crystal & space group & system & method & remark & transition level above valence band (+1/0) [eV] \\
\hline
ScNbO$_{4}$ (scandium niobate) & I4$_{1}$/amd & $\mathrm{O_{i}}$ & ML-r²SCAN with HSE06 band edges & further charges may be stable & 1.10 \\
ZrSe$_{2}$ (zirconium diselenide) & P-3m1 & $\mathrm{Nb_{Zr}}$ & ML-r²SCAN+rVV10 with HSE06 band edges & further charges may be stable & 0.48 \\
Li$_{2}$ZrN$_{2}$ (lithium zirconium nitride) & I4/mmm & $\mathrm{Li_{i}}$ & ML-DD-RSH-CAM & further charges may be stable & 2.35 \\
Ta$_{4}$Rh$_{5}$As$_{5}$ & I-4 & $\mathrm{O_{As}}$ & ML-r²SCAN with HSE06 band edges & further charges may be stable & 0.43 \\
Na4Ag2AsP & Amm2 & interstitial As & ML-DFT-HSE06 & further charges may be stable & 0.41 \\
Lu$_{2}$O$_{2}$(O$_{2}$) & C2/m & $\mathrm{C_{O}}$ & ML-r²SCAN with HSE06 band edges & further charges may be stable & 2.46 \\
Al2BiSb & I-42d & Al on Sb's site & ML-DFT-HSE06 & further charges may be stable & 0.08 \\
K$_{5}$Na$_{3}$Sb$_{4}$Se$_{10}$ & Cc & $\mathrm{Na_{Se}}$ & ML-DFT-HSE06 & further charges may be stable & 1.44 \\
NaOH·3H$_{2}$O & P2$_{1}$/c & $\mathrm{Na_{i}}$ & ML-r²SCAN+rVV10 with HSE06 band edges & further charges may be stable & 6.29 \\
Be$_{2}$GaAlSe$_{5}$ & Cmc2$_{1}$ & $\mathrm{Ga_{Al}}$ & ML-DFT-HSE06 & further charges may be stable & 0.01 \\
BaSe (barium selenide) & Imm2 & $\mathrm{K_{Ba}}$ & ML-r²SCAN with HSE06 band edges & further charges may be stable & 0.16 \\
Ca$_{2}$Si (dicalcium silicide) & Pnma & $\mathrm{V_{Si}}$ & ML-DFT-HSE06 & further charges may be stable & 0.66 \\
Sr$_{2}$HgP$_{2}$ & I4/mmm & $\mathrm{V_{Sr}}$ & ML-DFT-HSE06 & further charges may be stable & 0.30 \\
Zn2SnO4 & Imma & interstitial Li & ML-r²SCAN with HSE06 band edges & further charges may be stable & 2.80 \\
ordered In$_{0.4}$Al$_{0.6}$N & P6$_{3}$/mmc & $\mathrm{V_{N}}$ & ML-DD-RSH-CAM & further charges may be stable & 2.54 \\
LaAgHf$_{2}$N$_{4}$ & Cmcm & $\mathrm{Pm_{La}}$ & ML-r²SCAN with HSE06 band edges & further charges may be stable; 4f levels left out & 0.01 \\